Surrogate-model predictions

ML-predicted HSE06 run on β-Ga2O3 (C2/m), vacancy of O next to interstitial Cu finished: E_bind (energy cost of separating the pair) for (v_O–Cu_i)^{+3} formed from v_O^{+2} + Cu_i^{+1} = -0.21 eV
surrogate HSE06 run on theta-aluminum(III) oxide, W_Al-Ga_Al finished: E_bind (energy cost of separating the pair) for (Ga_Al–W_Al)^{0} formed from Ga_Al^{0} + W_Al^{0} = -0.06 eV
ML-estimated HSE06 run on h-boron nitride (P63/mmc), In_B-Be_B finished: E_bind (energy cost of separating the pair) for EF at the VBM = 1.29 eV
ML-estimated HSE06 run on indium gallium zinc oxide (InGaZnO4) (P2/m), defect pair of a vanadium interstitial and a Zr atom occupying a Zn lattice site, an ordered alloy finished: E_bind (energy cost of separating the pair) for neutral defects = 0.48 eV
ML-HSE06 run on diamond-cubic germanium, F_i-B_Ge finished: E_bind (energy cost of separating the pair) for (B_Ge–F_i)^{-2} formed from B_Ge^{-1} + F_i^{-1} = -0.2 eV
ML-estimated HSE06 run on 4H-carborundum, In_C-Ga_Si finished: E_bind (energy cost of separating the pair) for (Ga_Si–In_C)^{+2} formed from Ga_Si^{0} + In_C^{+2} = 1.45 eV
surrogate HSE06 run on rock-salt magnesium monoxide, v_O-Sb_Mg finished: E_bind (energy cost of separating the pair) for (Sb_Mg–v_O)^{+1} formed from Sb_Mg^{+1} + v_O^{0} = 1.39 eV
ML-HSE06 run on wurtzite AlN (P63mc), W on Al's site next to interstitial K finished: E_bind (energy cost of separating the pair) for EF at the CBM = 1.87 eV
ML-HSE06 run on CuAu-I ordered GaInAs2 (P-4m2), Zn_In-O_As, an ordered alloy finished: E_bind (energy cost of separating the pair) for (O_As–Zn_In)^{0} formed from O_As^{+1} + Zn_In^{-1} = 0.47 eV
estimated HSE06 run on diamond cubic elemental silicon (Fd-3m), Cr_i-P_Si finished: E_bind (energy cost of separating the pair) for neutral defects = 0.16 eV
ML-estimated HSE06 run on hafnium zirconate (HfZrO4) (Pc), Zr_Hf-Mg_Hf, an ordered alloy finished: E_bind (energy cost of separating the pair) for (Mg_Hf–Zr_Hf)^{-3} formed from Mg_Hf^{-2} + Zr_Hf^{-1} = -0.18 eV
ML-estimated HSE06 run on Cu2O (Pn-3m), Y on Cu's site next to a vacancy of O finished: E_bind (energy cost of separating the pair) for (Y_Cu–v_O)^{+2} formed from Y_Cu^{+2} + v_O^{0} = 0.23 eV
ML-HSE06 run on cubic yttrium sesquioxide (Ia-3), v_Y-I_O finished: E_bind (energy cost of separating the pair) for (I_O–v_Y)^{0} formed from I_O^{+1} + v_Y^{-1} = 4.19 eV
ML-predicted HSE06 run on HfO2 (Pca21), I on O's site next to W on Hf's site finished: E_bind (energy cost of separating the pair) for (I_O–W_Hf)^{+2} formed from I_O^{+1} + W_Hf^{+1} = 0.43 eV
ML-HSE06 run on alpha-gallium mononitride, Be_i-F_N finished: E_bind (energy cost of separating the pair) for neutral defects = 1.22 eV
estimated HSE06 run on zircon (ZrSiO4), Ti_Si-B_Zr finished: E_bind (energy cost of separating the pair) for neutral defects = 0.79 eV
surrogate HSE06 run on zincite (zinc monoxide), O_i-Sn_Zn finished: E_bind (energy cost of separating the pair) for (Sn_Zn–O_i)^{+2} formed from Sn_Zn^{+2} + O_i^{0} = 0.02 eV
ML-predicted HSE06 run on hexagonal lanthanum sesquioxide, Be_i-S_O finished: E_bind (energy cost of separating the pair) for (S_O–Be_i)^{+4} formed from S_O^{+2} + Be_i^{+2} = -0.28 eV
ML-estimated HSE06 run on wurtzite BeO (P63mc), Ge on Be's site next to La on Be's site finished: E_bind (energy cost of separating the pair) for (Ge_Be–La_Be)^{+1} formed from Ge_Be^{0} + La_Be^{+1} = 0.28 eV
ML-estimated HSE06 run on zinc-blende SiGe, Zr_Ge-La_Si, an ordered alloy finished: E_bind (energy cost of separating the pair) for (La_Si–Zr_Ge)^{-1} formed from La_Si^{-1} + Zr_Ge^{0} = 0.22 eV
ML-estimated HSE06 run on α-tin(II) oxide (P4/nmm), Li_i-Cl_O finished: E_bind (energy cost of separating the pair) for EF at the CBM = -0.16 eV
ML-predicted HSE06 run on monoclinic zirconium(IV) oxide, defect pair of a vanadium interstitial and a Be atom occupying a Zr lattice site finished: E_bind (energy cost of separating the pair) for EF at the CBM = 0.63 eV
ML-HSE06 run on zinc-blende ZnSe (F-43m), interstitial Li next to interstitial O finished: E_bind (energy cost of separating the pair) for EF at the CBM = 0.29 eV
ML-predicted HSE06 run on 2H-tungsten(IV) sulfide, H_i-Zn_W finished: E_bind (energy cost of separating the pair) for neutral defects = 1.92 eV
ML-estimated HSE06 run on zinc-blende ZnS, Cl_S-Ca_Zn finished: E_bind (energy cost of separating the pair) for EF at midgap = 0.23 eV
ML-predicted HSE06 run on 2H-MoS2 (P63/mmc), La on Mo's site next to interstitial Co finished: E_bind (energy cost of separating the pair) for EF at the CBM = 0.36 eV
ML-predicted HSE06 run on hafnium(IV) silicate (HfSiO4) (I41/amd), Co_i-C_Hf finished: E_bind (energy cost of separating the pair) for (C_Hf–Co_i)^{+3} formed from C_Hf^{0} + Co_i^{+3} = 2.5 eV
surrogate HSE06 run on cubic indium monophosphide (F-43m), F_i-Sn_In finished: E_bind (energy cost of separating the pair) for EF at the VBM = -0.24 eV
ML-estimated HSE06 run on rutile SnO2 (P42/mnm), Al on Sn's site next to interstitial Be finished: E_bind (energy cost of separating the pair) for (Al_Sn–Be_i)^{+1} formed from Al_Sn^{-1} + Be_i^{+2} = 1.45 eV
ML-HSE06 run on β-trisilicon tetranitride, Cr_i-Ga_Si finished: E_bind (energy cost of separating the pair) for (Ga_Si–Cr_i)^{+1} formed from Ga_Si^{-1} + Cr_i^{+2} = 1.67 eV
surrogate HSE06 run on zinc-blende gallium monophosphide (F-43m), S_P-In_Ga finished: E_bind (energy cost of separating the pair) for neutral defects = 0.1 eV
surrogate HSE06 run on α-quartz silicon(IV) oxide, Na_i-Be_Si finished: E_bind (energy cost of separating the pair) for (Be_Si–Na_i)^{0} formed from Be_Si^{-1} + Na_i^{+1} = 1.8 eV